Surrogate-model predictions for possibly hypothetical materials (not simulated directly):

formula & space group & functional & C_abs/V of a small sphere in water (700–1350 nm) [μm²/μm³] \\
\hline
La2Ru4Ga3Al & P-4m2 & ML-r2SCAN & 4.4 \\
tetragonal PdMgHf & P4/nmm & ML-r2SCAN & 5.8 \\
monoclinic PdCu11S9 & P2_1/m & ML-r2SCAN & 12 \\
hexagonal AlNiSr & P-62m & ML-r2SCAN & 6.6 \\
Si8Sn & I4/mmm & ML-r2SCAN & 3.0 \\
monoclinic Rh2ZnV3SrBa3 & C2/m & ML-r2SCAN & 6.6 \\
Ca3La2Y4Si6 & P-31m & ML-r2SCAN & 4.5 \\
monoclinic Al11RuMg & C2/m & ML-r2SCAN & 2.3 \\
tetragonal Bi3CuY & I4/m & ML-r2SCAN & 3.9 \\
tetragonal RuPt2Zr3 & P4/mmm & ML-r2SCAN & 5.1 \\
trigonal ScBi2O6 & P321 & ML-r2SCAN & 4.3 \\
orthorhombic In6ScMg9LaCa2 & Immm & ML-r2SCAN & 3.7 \\
monoclinic Ga2NiY2 & C2/m & ML-r2SCAN & 6.2 \\
tetragonal Pt4MgP2 & P4_2/mnm & ML-r2SCAN & 5.4 \\
orthorhombic Al2Ca & Aem2 & ML-r2SCAN & 4.4 \\
orthorhombic InAlCu6 & Pmm2 & ML-r2SCAN & 1.1 \\
monoclinic MgGa3Pt2Sr2 & Cm & ML-r2SCAN & 5.9 \\
monoclinic GaAg3Ir2Ca2 & Cm & ML-r2SCAN & 5.6 \\
GaCo6Re2Ge6 & Cmc21 & ML-r2SCAN & 4.0 \\
monoclinic Ni2Sr3Ge3 & C2/m & ML-r2SCAN & 7.4 \\
monoclinic IrNiZr2 & P2_1/m & ML-r2SCAN & 4.7 \\
tetragonal PtRh3La2Ge4 & P-4m2 & ML-r2SCAN & 6.3 \\
hexagonal Sn6Pr2Ge3 & P-62m & ML-r2SCAN & 2.9 \\
orthorhombic Cu2Co3NbMg6La3 & Immm & ML-r2SCAN & 4.7 \\
Ba2Ca & I4/mmm & ML-r2SCAN & 9 \\
tetragonal Ti2Pd2Y & P4/nmm & ML-r2SCAN & 5.3 \\
tetragonal AgPd3Sc2Ge4 & P-4m2 & ML-r2SCAN & 5.9 \\
tetragonal Zn2Ir4NiFe & P4/mmm & ML-r2SCAN & 4.4 \\
Nb14CuZn & Cmmm & ML-r2SCAN & 3.2 \\
Ir2Re & C2/c & ML-r2SCAN & 3.4 \\
cubic Bi12SnNi4 & Im-3 & ML-r2SCAN+rVV10 & 3.3 \\
hexagonal Laves phase Os2La & - & ML-r2SCAN & 3.2 \\